tetragonal Sn8Ni4La(312) surface [No. 139] by ML-RPBE → DFT-RPBE adsorption energy E_ads of S -1.1 eV
Ir [Fm-3m], dilute Nb solute by ML-r2SCAN → solution energy E_sol (elemental solute reference) -2.2 eV
amorphous Si54Al46 oxynitride with 32% N by ML-r2SCAN (remark: a learned potential made the glass) → static dielectric constant ε0 7.4
Ag(NO3)2 [C2/c], neutral Ag vacancy, Ag-rich by ML-r2SCAN → ΔEf 2.4 eV
hexagonal indium antimonide [No. 186], Sn_In by an ML model of the study of a defect (r²SCAN+rVV10, against HSE06's band edges) (remark: further charges may be stable) → mid-gap defect formation energy in the most favourable chemical-potential limit 0.1 eV
AuBa/a-ZrO2 stack by ML-r2SCAN (remark: a learned potential made the glass) → work of separation W_sep without relaxation 2.1 J/m2
rocksaline MgMoN2(0001)/orthorhombic CaTiO3(010) stack by ML-r²SCAN+rVV10 with HSE06 band edges → valence-band offset (MgMoN2 minus CaTiO3) 3.9 eV
a-SiO2-P2O5-TiO2 (molar ratio 68.3:19.8:12) by ML-r²SCAN+rVV10 (remark: a learned potential made the glass) → mass density 2.4 g/cm³